Source of all values: a machine-learned model estimating the named method's output, not calculations or measurements. Some random noise has been added.

Using ML-estimated r2SCAN, we find that the best-site segregation energy (interface minus semiconductor interior) for the HfIr3/Si(111) heterointerface hosting Hf at an interstitial site (remark: an idealized interface) is about -3.02 eV.
In this work, the best-site segregation energy (interface minus semiconductor interior) for substitutional Sn on the Si site at the junction of NbGe2 (CrSi2 type) and SiGe(110) (remark: an idealized interface) at the ML-estimated r2SCAN level is -0.46 eV.
The short answer is that the ML-estimated r2SCAN bulk-to-interface transfer energy (dopant energy at the best interface site minus that in the semiconductor) for substitutional Te at the interface that Si(100) forms with amorphous Al2Ti2O7 (remark: an idealized interface; a learned potential made the glass) is -1.2 eV.
With ML-estimated r2SCAN, the best-site segregation energy for an interstitial Al atom at the interface of Ir on Si(100) (remark: an idealized interface) is about -3.5 eV.
The ML-estimated r2SCAN prediction for the solute segregation energy (energy with the dopant at its preferred interface site less that with it in the semiconductor) of a substitutional As atom at the plane of contact between ScGa (relaxed from COD 2310243) and SiGe(110) (remark: an idealized interface) is -1.9 eV.
For reference, the ML-estimated r2SCAN segregation energy (dopant energy at the best interface site minus that inside the semiconductor) for a single Al atom replacing Si sitting between the Er5Si3 film and the Si(111) surface (remark: an idealized interface) is -1.4 eV.
Density functional theory with ML-estimated r2SCAN puts the segregation energy (best interface site versus semiconductor bulk, negative values favour pile-up) for a substitutional C atom at the interface that Si(110) forms with Ti2Pd (relaxed from COD 1522585) (remark: an idealized interface) at -1.67 eV.
For reference, the ML-estimated r2SCAN segregation energy for the AuCu/Ge(100) interface with interstitial Ag (remark: an idealized interface) is -1.7 eV.
Here the segregation energy (energy change on moving the dopant from inside the semiconductor to its most stable interface site) for one N atom in place of a host Si atom at the interface of Si(100) with an overlayer of TiRu (relaxed from COD 1537946) (remark: an idealized interface) is given by ML-estimated r2SCAN as -2.1 eV.
If ML-estimated r2SCAN is used for Sb occupying one Si site at the Ta3Sn (relaxed from COD 4123983)/Si(111) interface (remark: an idealized interface), the resulting segregation energy (energy change on moving the dopant from inside the semiconductor to its most stable interface site) is about -0.6 eV.
The ML-estimated r2SCAN minimum segregation energy (interface minus semiconductor interior, at the most favourable site) for a single Mg atom replacing Si sitting between the Au3Cu film and the Si(100) surface (remark: an idealized interface) is -2.2 eV.
ML-estimated r2SCAN predicts the interface segregation energy (lowest-energy interface site minus semiconductor bulk site) for a substitutional S atom at the interface of Si(111) with an overlayer of Pd (remark: an idealized interface) to be about -1.26 eV.
Within ML-estimated r2SCAN, the segregation energy (minimum dopant energy over interface sites minus its energy within the semiconductor) for one N atom in place of a host Si atom placed at the amorphous Dy0.9Si0.1O1.55-on-SiGe(100) interface (remark: an idealized interface; a learned potential made the glass) comes to -1.4 eV.
The minimum segregation energy (interface minus semiconductor interior, at the most favourable site) for the NbNi3/Si(100) heterointerface hosting an interstitial Li atom (remark: an idealized interface), according to ML-estimated r2SCAN, is -0.9 eV.
